Estimated by a model fitted to DFT

Compound & Case & Theory & Remark & +1/0 level relative to the VBM [eV] \\
\hline
polar orthorhombic HfO2 & La atom occupying a Hf site paired with a Cu interstitial & ML-estimated HSE06 & shallow levels aren't counted & 2.45 \\